Crystal & Space group & Theory & Predicted band gap [eV] \\
\hline
B$_{2}$O$_{3}$ (boron trioxide) & P6$_{3}$/m, No. 176 & ML-r²SCAN & 6.9 \\
Pt$_{3}$Sn$_{12}$Y & P4/mmm, No. 123 & ML-r²SCAN & 0.0 \\
AsCs$_{2}$NaO$_{4}$ & P2$_{1}$/m, No. 11 & ML-r²SCAN & 4.5 \\
As$_{4}$Li$_{12}$O$_{28}$Pd$_{3}$Zr$_{3}$ & P-1, No. 2 & ML-r²SCAN & 1.9 \\
Co$_{6}$GeMn$_{5}$ & Immm, No. 71 & ML-r²SCAN & 0.0 \\
HgPoSn & P4/nmm, No. 129 & ML-r²SCAN+rVV10 & 0.0 \\
Sr4MgNb3O12 & Im-3m & ML-r²SCAN & 0.0 \\
As$_{2}$GeS$_{5}$ & P1, No. 1 & ML-r²SCAN+rVV10 & 1.9 \\
CoHIr$_{4}$NaPd$_{3}$ & P4/n, No. 85 & ML-r²SCAN & 0.0 \\
CNbPd$_{6}$Ta$_{2}$Ti & P4$_{2}$/n, No. 86 & ML-r²SCAN & 0.0 \\
ordered In$_{0.5}$Ga$_{0.5}$LuO$_{3}$ & P-1, No. 2 & ML-r²SCAN+rVV10 & 3.2 \\
Ba$_{4}$Mo$_{9}$PdScTe$_{12}$ & P-6m2, No. 187 & ML-r²SCAN+rVV10 & 0.0 \\
Br$_{2}$Cs$_{2}$I$_{4}$Nb & I4/mmm, No. 139 & ML-r²SCAN+rVV10 & 0.3 \\
CCa$_{2}$N$_{5}$PZn$_{5}$ & Ama2, No. 40 & ML-r²SCAN & 1.6 \\
InMo3N5 & Cmcm & ML-r²SCAN & 0.0 \\
C$_{4}$Co$_{3}$FeLu$_{4}$ & P-4m2, No. 115 & ML-r²SCAN & 0.0 \\